Estimated by a model fitted to DFT

Calculations on Cmcm HfGe2(010) on P6222 CrSi2(10-10) with estimated r²SCAN+rVV10 (remark: this method failed a lab check: work of separation) yield a W_sep of 3.33 J/m^2. With estimated r²SCAN+rVV10, we obtain for a film of Cu(100) on Sr3P4(010) (remark: this method failed a lab check: work of separation) a W_sep of 1.34 J/m^2. With estimated r²SCAN+rVV10, we obtain for a film of HfTe3(001) on LaPt2(100) a W_sep of 1.61 J/m^2. With estimated r²SCAN+rVV10, we obtain for a film of Ca2Si(001) on RbYS2(11-20) a W_sep of 0.74 J/m^2. With estimated r²SCAN+rVV10, we obtain for a film of Mo2N(101) on RbHoO2(10-14) (remark: this method failed a lab check: work of separation) a W_sep of 1.72 J/m^2. Calculations on a film of TiSi2(021) (Cmcm) on HfSi(001) with estimated r²SCAN+rVV10 yield a W_sep of 2.53 J/m^2. Calculations on a film of Ta(110) on SrMg2Sb2(10-11) with estimated r²SCAN+rVV10 (remark: this method failed a lab check: work of separation) yield a W_sep of 1.58 J/m^2. Calculations on a film of ThTe(111) on LaCu2(0001) with estimated r²SCAN+rVV10 yield a W_sep of 2.33 J/m^2. Calculations on a film of CuAu(110) on RuAl2(001) with estimated r²SCAN+rVV10 (remark: this method failed a lab check: work of separation) yield a W_sep of 3.04 J/m^2. With estimated r²SCAN+rVV10, we obtain for a film of CaS(100) on Cu3VSe4(100) a W_sep of 0.84 J/m^2. With estimated r²SCAN+rVV10, we obtain for a film of SrGd2O4(001) on BeTe(110) a W_sep of 0.73 J/m^2. Calculations on the interface between Ga(010) and Re-terminated ReB2(0001) with estimated r²SCAN+rVV10 (remark: this method has passed no lab check, and failed one on pairs that react) yield a W_sep of 3.63 J/m^2. Calculations on a film of LuS(100) on Ta2N(0001) with estimated r²SCAN+rVV10 yield a W_sep of 2.83 J/m^2. With estimated r²SCAN+rVV10, we obtain for the interface between La(001) and rutile-type GeO2(101) (remark: this method failed a lab check: a work of adhesion's change between two substrates) a W_sep of 3.83 J/m^2. Calculations on P6/mmm ZrB2(0001) on I4/mcm Ni2B(211) with estimated r²SCAN+rVV10 yield a W_sep of 5.09 J/m^2. Calculations on the interface between K(110) and Sr-terminated SrHfO3(010) with estimated r²SCAN+rVV10 (remark: this method failed a lab check: a work of adhesion's change between two substrates) yield a W_sep of 0.36 J/m^2. Calculations on a film of FeAl6(001) on Cu3PSe4(010) with estimated r²SCAN+rVV10 (remark: this method failed a lab check: work of separation) yield a W_sep of 1.79 J/m^2. Calculations on a film of CuAu3(110) on AlInP2(112) [zincblende (110)] with estimated r²SCAN+rVV10 (remark: this method failed a lab check: work of separation) yield a W_sep of 1.9 J/m^2. Calculations on I4/mmm In(101) on P3121 GaPO4(0001) with estimated r²SCAN+rVV10 (remark: this method failed a lab check: work of separation) yield a W_sep of 1.48 J/m^2. With estimated r²SCAN+rVV10, we obtain for a film of BiSe2(100) on Cu2O(110) a W_sep of 1.3 J/m^2. With estimated r²SCAN+rVV10, we obtain for the interface between Ce(111) and LiTaO3(10−10) (remark: this method failed a lab check: a work of adhesion's change between two substrates) a W_sep of 1.86 J/m^2. With estimated r²SCAN+rVV10, we obtain for the interface between Ag(111) and Y2SiO5(−111) (remark: this method failed a lab check: a work of adhesion's change between two substrates) a W_sep of 0.8 J/m^2. Calculations on a film of TiGa3(101) on AgAlTe2(110) with estimated r²SCAN+rVV10 (remark: this method failed a lab check: work of separation) yield a W_sep of 1.27 J/m^2. Calculations on the interface between Be(0001) and B-terminated W2B(001) with estimated r²SCAN+rVV10 (remark: this method has passed no lab check, and failed one on pairs that react) yield a W_sep of 3.51 J/m^2. Calculations on P6422 TaSi2(10-10) on Fd-3m Ge(110) with estimated r²SCAN+rVV10 (remark: this method failed a lab check: work of separation) yield a W_sep of 2.49 J/m^2. With estimated r²SCAN+rVV10, we obtain for a film of Cs2GeF6(111) on CaTe(100) a W_sep of 0.16 J/m^2. Calculations on I4/mcm Nb5Ge3(211) on Im-3m Nb(110) with estimated r²SCAN+rVV10 yield a W_sep of 3.9 J/m^2. Calculations on Pnma Ir3Si4(100) on I-42d CaGeN2(110) with estimated r²SCAN+rVV10 (remark: this method failed a lab check: work of separation) yield a W_sep of 2.64 J/m^2. With estimated r²SCAN+rVV10, we obtain for a film of Mo2C(111) on Si2N2O(110) (remark: this method failed a lab check: work of separation) a W_sep of 2.31 J/m^2. Calculations on a film of V3Sb(110) on SrMg(110) with estimated r²SCAN+rVV10 yield a W_sep of 2.17 J/m^2. Calculations on Fm-3m Pt(100) on Cc BiScO3(010) with estimated r²SCAN+rVV10 (remark: this method failed a lab check: work of separation) yield a W_sep of 1.78 J/m^2. Calculations on F-43m BAs(111)B on P63/mmc MoS2(0001) with estimated r²SCAN+rVV10 yield a W_sep of 0.31 J/m^2.